BaTiO$_{3}$/CaZrO$_{3}$ heterojunction on a (001) SrTiO$_{3}$ substrate; an ML model of a dielectric-dependent hybrid + spin-orbit coupling (remark: this method failed a lab check); electron barrier from the first layer into the second: 2.26 eV